a-B0.6Sm0.4O1.5 on top of GaN by ML-r²SCAN with hybrid band edges (remark: a learned potential made the glass; this method failed a lab check; 4f levels left out) => conduction band step from GaN to B0.6Sm0.4O1.5 2.94 eV
amorphous Ti0.8La0.2O1.63N0.18 on GaN by ML-r²SCAN with hybrid band edges (remark: a learned potential made the glass; this method failed a lab check) => conduction band step from GaN to Ti0.8La0.2O1.63N0.18 0.64 eV
a-Hf0.7Sr0.3O1.7 on top of 1L-WS2 by ML-r²SCAN with hybrid band edges (remark: a learned potential made the glass; this method failed a lab check) => conduction band step from WS2 to Hf0.7Sr0.3O1.7 2.94 eV
amorphous Y0.7La0.3O1.5 on GaN by ML-r²SCAN with hybrid band edges (remark: a learned potential made the glass; this method failed a lab check) => conduction band step from GaN to Y0.7La0.3O1.5 1.52 eV